Learned estimates of DFT results (not simulated directly):

crystal  space group  functional  conduction-band effective mass [m0]
ordered MgSe0.5S0.5  Pmc21, orthorhombic  ML-r2SCAN, over all directions  0.248